| Formula | Space group | Functional | Remark | Result |
|---|---|---|---|---|
| IrGa on diamond(110) | - | ML-r2SCAN with HSE06 band edges | this method failed a lab check | n-type barrier height 4.38 eV |
| ScPd on Si(111), with segregated B | - | ML-r2SCAN | - | interface energy E_int 0.28 J/m² |
| Nb3Ag2 | I4/mmm | ML-r2SCAN | - | shear modulus 45.9 GPa |
| Ag (111)/Li2SiO3 (100) interface | - | ML-r2SCAN+rVV10 | this method failed a lab check | interfacial work of separation 0.44 J/m² |